Estimates for ideal, clean interfaces

estimated r²SCAN+rVV10 predicts that RuAl (110)/TiSi-ended Ti₅Si₃ (10−11) (remark: this method has passed no lab check, and failed one on pairs that react) has a work of separation of 3.7 J m⁻².
estimated r²SCAN+rVV10 predicts that P63/mmc Zr(0001) on Im-3m Na(100) has a work of separation of 1.2 J m⁻².
estimated r²SCAN+rVV10 predicts that Pm-3m MgPd(110) on P63/mmc Ti3SiC2(10-12) has a work of separation of 2.6 J m⁻².
estimated r²SCAN+rVV10 gives a GaAs (110)/PbClF (001) junction a work of separation of 0.2 J m⁻².
estimated r²SCAN+rVV10 predicts that a ZrTe₃ (001)/AgLaOS (001) junction (remark: this method failed a lab check: work of separation) has a work of separation of 0.9 J m⁻².
estimated r²SCAN+rVV10 gives an YGa₂ (10-11)/Li₂O (111) junction (remark: this method failed a lab check: work of separation) a work of separation of 0.7 J m⁻².
estimated r²SCAN+rVV10 predicts that a PtAl (110)/NiAl (110) junction has a work of separation of 3.4 J m⁻².
estimated r²SCAN+rVV10 predicts that a Ta₂Se₃ (10-1)/NbAs₂ (20-1) junction has a work of separation of 0.6 J m⁻².
estimated r²SCAN+rVV10 predicts that Ir (001)/Zr-ended Zr₂SnC (0001) (remark: this method has passed no lab check, and failed one on pairs that react) has a work of separation of 6 J m⁻².
estimated r²SCAN+rVV10 predicts that a Bi₁₂GeO₂₀ (110)/t-ZrO₂ (100) junction has a work of separation of 1.4 J m⁻².
estimated r²SCAN+rVV10 gives P63/mmc Ta2AlC(0001) on P-3m1 Ge2As2Te5(0001) (remark: this method failed a lab check: work of separation) a work of separation of 2.2 J m⁻².
estimated r²SCAN+rVV10 gives a ThP (100)/NbAs (101) junction a work of separation of 1.8 J m⁻².
estimated r²SCAN+rVV10 gives Fm-3m NbN(100) on Pm-3m RuAl(100) a work of separation of 6.3 J m⁻².
estimated r²SCAN+rVV10 predicts that Pnma IrSi(101) on R-3m AgScO2(0001) (remark: this method failed a lab check: work of separation) has a work of separation of 2 J m⁻².
estimated r²SCAN+rVV10 gives a HfB₂ (0001)/NiSi (001) junction a work of separation of 4.4 J m⁻².
estimated r²SCAN+rVV10 predicts that Cmcm ZrGe2(010) on Pnma BaI2(100) (remark: this method failed a lab check: work of separation) has a work of separation of 0.4 J m⁻².
estimated r²SCAN+rVV10 gives a PtIn₂ (111)/YMg (110) junction a work of separation of 2 J m⁻².
estimated r²SCAN+rVV10 predicts that I4/mmm Rb2CaH4(001) on Fm-3m KBr(100) has a work of separation of 0.3 J m⁻².
estimated r²SCAN+rVV10 gives Fd-3m YIr2(110) on Pm-3m K3OI(110) (remark: this method failed a lab check: work of separation) a work of separation of 1.4 J m⁻².
estimated r²SCAN+rVV10 predicts that Pnma NiGe(001) on P4/nmm WO3(001) (remark: this method failed a lab check: work of separation) has a work of separation of 0.7 J m⁻².
estimated r²SCAN+rVV10 predicts that a Pb₂ZrTiO₆ (110) [perovskite (100)]/LiF (100) junction has a work of separation of 1.2 J m⁻².
estimated r²SCAN+rVV10 predicts that Zn (0001)/MoO₂ (100) (remark: this method has passed no lab check, and failed one on pairs that react) has a work of separation of 0.8 J m⁻².
estimated r²SCAN+rVV10 predicts that R-3 Mo3Te4(01-12) on F-43m LiZnN(100) (remark: this method failed a lab check: work of separation) has a work of separation of 0.7 J m⁻².
estimated r²SCAN+rVV10 gives a V (100)/ZnGa₂Te₄ (100) junction (remark: this method failed a lab check: work of separation) a work of separation of 2 J m⁻².
estimated r²SCAN+rVV10 gives an Ag (110)/GdScO₃ (001) junction (remark: this method failed a lab check: work of separation) a work of separation of 1.1 J m⁻².
estimated r²SCAN+rVV10 gives a ZrH₂ (112)/CaF₂ (111) junction (remark: this method failed a lab check: work of separation) a work of separation of 1.1 J m⁻².
estimated r²SCAN+rVV10 predicts that P63/mmc Ti2GaN(10-10) on P6/mmm LaCu2(10-11) has a work of separation of 1.5 J m⁻².
estimated r²SCAN+rVV10 predicts that a Si₃Ge (110) [diamond structure (100)]/CaTiO₃ (010) junction has a work of separation of 1.7 J m⁻².
estimated r²SCAN+rVV10 gives an YPt₃ (100)/PtSi (100) junction a work of separation of 4.1 J m⁻².
estimated r²SCAN+rVV10 predicts that Pb(001) on Sr-ended SrHfO3(101) (orthorhombic perovskite structure) (remark: this method failed a lab check: a work of adhesion's change between two substrates) has a work of separation of 0.7 J m⁻².
estimated r²SCAN+rVV10 predicts that Fm-3m PaN(111) on Im-3m Nb(100) has a work of separation of 3.8 J m⁻².
estimated r²SCAN+rVV10 predicts that a NdRhO₃ (100)/BiFeO₃ (11-20) junction has a work of separation of 3 J m⁻².